Surrogate-model predictions

Calculations on Fd-3m Bi2Ru2O7(111) on P63/mmc BN(0001) with ML-predicted r2SCAN+rVV10 (remark: this method failed a lab check: work of separation) yield a W_sep of 0.44 J/m².

Calculations on Sn(100) covered by Pd2Ge(11-21) with ML-predicted r2SCAN+rVV10 yield a W_sep of 1.71 J/m².

Calculations on hexagonal NbN(10-10) covered by Ni3Sn4(20-1) with ML-predicted r2SCAN+rVV10 yield a W_sep of 1.38 J/m².

Calculations on ScTaO4(010) covered by Ni2Ge(101) with ML-predicted r2SCAN+rVV10 (remark: this method failed a lab check: work of separation) yield a W_sep of 1.08 J/m².

Calculations on TiPtGe(100) covered by ThRh3(110) with ML-predicted r2SCAN+rVV10 (remark: this method failed a lab check: work of separation) yield a W_sep of 3.97 J/m².

Calculations on TiB(101) covered by TiN(100) with ML-predicted r2SCAN+rVV10 yield a W_sep of 3.06 J/m².

Calculations on Im-3m Nb(111) on R-3m BaNiF6(11-20) with ML-predicted r2SCAN+rVV10 (remark: this method failed a lab check: work of separation) yield a W_sep of 4.61 J/m².

Calculations on NiO(100) covered by ThN(100) with ML-predicted r2SCAN+rVV10 (remark: this method failed a lab check: work of separation) yield a W_sep of 1.04 J/m².

Calculations on ZnO(10-10) covered by Be(0001) with ML-predicted r2SCAN+rVV10 (remark: this method failed a lab check: work of separation) yield a W_sep of 1.98 J/m².

Calculations on MgCl2(0001) covered by ZrNi3(0001) with ML-predicted r2SCAN+rVV10 (remark: this method failed a lab check: work of separation) yield a W_sep of 0.36 J/m².

Calculations on I4/mmm Ca4P2O(001) on Pm-3m TlBr(100) with ML-predicted r2SCAN+rVV10 yield a W_sep of 0.46 J/m².

With ML-predicted r2SCAN+rVV10, we obtain for I4/mmm Mn2Au(001) on P-3m1 SrMg2Sb2(0001) (remark: this method failed a lab check: work of separation) a W_sep of 1.58 J/m².